| compound | symmetry | theory | remark | result |
|---|---|---|---|---|
| tetragonal EuMoO₄ | I4₁/amd | ML-DFT-r2SCAN | without LO-TO splitting | ω_max(Γ) 885 cm-1 |
| cubic SrZrO₃ (110) with a Cr₃C₂ (100) overlayer | - | ML-r2SCAN+rVV10 with HSE06 band edges | this method failed a lab check | n-type barrier height 0.93 eV |